Note: every value here is a machine-learned estimate of the named method's result; none was calculated or measured. Some random noise has been added.

In the case of BAs with Ge at a site normally held by B sitting right next to P at a site normally held by As, the neutral complex binding energy from surrogate HSE06 is 1.1 eV.
Note that the surrogate r2SCAN bulk-to-interface segregation energy for an extra H atom between lattice sites sitting between the Zr5Ge3 (Mn5Si3 type) film and the Si(001) surface (remark: an idealized interface) is about -1.3 eV.
Entry for the Na interstitial at the plane of contact between Pd and SiGe(110) (remark: an idealized interface): surrogate r2SCAN dopant segregation energy (positive if the dopant prefers the semiconductor interior to every interface site) = -2.2 eV.
For the pair binding energy of the 1NN complex of Nb on the Ge sublattice with substitutional Nb on the Ge site in SiGe (F-43m) (remark: all defects neutral), surrogate HSE06 yields 0.9 eV.
The surrogate r2SCAN functional places the dopant segregation energy for one Sc atom in an interstitial position placed at the MoIr3 (relaxed from COD 1523680)-on-SiGe(001) interface (remark: an idealized interface) at -3.3 eV.
The binding energy (separated minus paired, all defects neutral) obtained with surrogate HSE06 for the Br-on-Si substitution adjacent to Zr on the Si sublattice in SiGe, ordered as zinc blende (the real alloy is random) is 0.9 eV.
In the surrogate HSE06 description of a single SeS3V defect in Si, the vacancy-dopant cluster binding energy (amount by which the neutral cluster lies below all its isolated neutral parts) is about 11.0 eV.
Based on surrogate r2SCAN, the relaxed work of separation (impurity left on the energetically preferred surface) for Pb(001) on TaN-ended TaN(11-21) (ε-TaN structure) with an amount of Cr equivalent to 0.44 ML trapped beneath the film (remark: not checked against measurements) is estimated at 1.5 J/m².
For the segregation energy (negative when the best interface site is more stable than a site inside the semiconductor) for an interstitial Cr atom where V3Ge meets Si(001) (remark: an idealized interface), the surrogate r2SCAN value is -2.1 eV.
Note that the surrogate HSE06 interstitial-to-cluster binding energy for germanium containing one Ag atom in an interstitial position attached to the AlV cluster (remark: all defects neutral) is 3.05 eV.
The surrogate HSE06 value of the binding energy (energy released when two neutral defects form a neutral pair) for Ge (Fd-3m) with an interstitial O atom sitting right next to O substituting for Ge is 1.25 eV.
The surrogate HSE06 pair binding energy for an interstitial Zr atom immediately neighbouring the Zn_i defect in zinc-blende ZnSe (remark: all defects neutral) is 0.6 eV.
Surrogate r2SCAN bulk-to-interface segregation energy for the Zr_i defect located at the Si(110)/PtTe2 (relaxed from COD 1537197) boundary (remark: an idealized interface): -2.9 eV.
For reference, the surrogate HSE06 association energy (energy released on pairing, with all species neutral) for vanadium at a site normally held by W and an extra Cr atom between lattice sites on neighbouring sites in WS2 (P63/mmc) is 1.8 eV.
Our surrogate HSE06 estimate of the binding energy for the Se-on-O substitution next to the Co-on-Ge substitution in GeO2 (P3121) (remark: all defects neutral) is 1.8 eV.
